Values estimated by a neural network for possibly hypothetical materials:

## Ti5MnSn3 (P63/mcm)
ML-r2SCAN meta-GGA results
predicted band gap: 0.00 eV

## amorphous SiO2–La2O3–Al2O3–SrO (58.9 mol% SiO2, 26 mol% La2O3, 11 mol% Al2O3, 4.1 mol% SrO)
ML-r2SCAN meta-GGA results
remark: a learned potential made the glass
formation energy: -3.32 eV/atom

## AgCo on amorphous SiO2
ML-r2SCAN meta-GGA results
remark: a learned potential made the glass; this method failed a lab check
effective work function: 3.94 eV

## a-SiO2/a-HfO2 interface with Dy–Na oxide interlayer (cation ratio 50:50)
ML-r2SCAN meta-GGA results
remark: a learned potential made the glass; this method failed a lab check; the HfO2 is largely crystalline
threshold shift: -1.079 V

## Al0.5Hf0.5O1.07N0.46/InGaAs2
ML-r²SCAN with hybrid band edges results
remark: a learned potential made the glass; this method failed a lab check
electron barrier: 2.47 eV

## Zn2Si (Fm-3m)
ML-HSEsol results
electronic permittivity: 16.6

## (100)-oriented Sr2IrC surface (I-42d)
ML-r2SCAN meta-GGA results
surface energy: 0.65 J/m2

## interface of InGaN (In content 37.5%) with Mg0.25Cd0.25Zn0.5O, pseudomorphic on ZnO(0001)
ML-HSE06 + spin-orbit coupling results
remark: this method failed a lab check
electron barrier from the first layer into the second: 0.34 eV

## ZnO(10-10)/CoSn2 interface
ML-r2SCAN meta-GGA results
interface energy: 0.77 J/m²

## (111)-oriented YScPtGa surface (Amm2)
ML-r2SCAN meta-GGA results
work function: 3.56 eV

## InPdBi (Pnma)
ML-r2SCAN meta-GGA results
predicted band gap: 0.00 eV

## GaP(001)/YRh5 interface
ML-r²SCAN with HSE06 band edges results
remark: this method failed a lab check
electron barrier: 1.14 eV